Surrogate-model predictions

NiAl(110) on SnO2(110) (rutile structure) by ML-r2SCAN+rVV10 (remark: this method failed a lab check: a work of adhesion's change between two substrates) -> ideal work of separation 1.76 J/m²
film of orthorhombic Zn2SnO4(001) [spinel (100)] on cubic Xe(100) by ML-r2SCAN+rVV10 -> ideal work of separation 0.22 J/m²
P-62m Pt2Ge(10-10) on P4/mmm FePt(001) by ML-r2SCAN+rVV10 -> ideal work of separation 4.4 J/m²
Ni(001) on top of HfC(110) by ML-r2SCAN+rVV10 (remark: this method has passed no lab check, and failed one on pairs that react) -> ideal work of separation 4.67 J/m²
film of hexagonal TaSi2(10-10) on tetragonal CuAu(001) by ML-r2SCAN+rVV10 -> ideal work of separation 3.71 J/m²
film of cubic LaH2(110) on α-Mg3Sb2(0001) by ML-r2SCAN+rVV10 (remark: this method failed a lab check: work of separation) -> ideal work of separation 1.29 J/m²
film of β-Ta2N(11-2-1) on InSe(0001) (P-6m2) by ML-r2SCAN+rVV10 (remark: this method failed a lab check: work of separation) -> ideal work of separation 1.4 J/m²
film of tetragonal Ti2N(110) on orthorhombic BaZnOS(110) by ML-r2SCAN+rVV10 (remark: this method failed a lab check: work of separation) -> ideal work of separation 3.53 J/m²
Pmn21 AgCu2PS4(010) on Fm-3m PbS(111) by ML-r2SCAN+rVV10 -> ideal work of separation 0.31 J/m²
R-3c Ga2O3(10-11) on R-3m MgCN2(01-12) by ML-r2SCAN+rVV10 -> ideal work of separation 0.97 J/m²
I4/mcm RbN3(100) on P-3m1 MgI2(0001) by ML-r2SCAN+rVV10 -> ideal work of separation 0.2 J/m²
R32 Ni3S2(10-11) on Immm Li2PdO2(001) by ML-r2SCAN+rVV10 (remark: this method failed a lab check: work of separation) -> ideal work of separation 0.56 J/m²
P4/nmm ThOTe(001) on R-3m Ba2NF(10-14) by ML-r2SCAN+rVV10 -> ideal work of separation 0.57 J/m²
film of zinc-blende BeTe(110) on orthorhombic SiS2(010) by ML-r2SCAN+rVV10 -> ideal work of separation 0.16 J/m²
film of fcc Co(111) on tetragonal MoO2(101) by ML-r2SCAN+rVV10 -> ideal work of separation 2.25 J/m²
film of orthorhombic Cr3C2(001) on hexagonal GaN(11-20) by ML-r2SCAN+rVV10 (remark: this method failed a lab check: work of separation) -> ideal work of separation 2.94 J/m²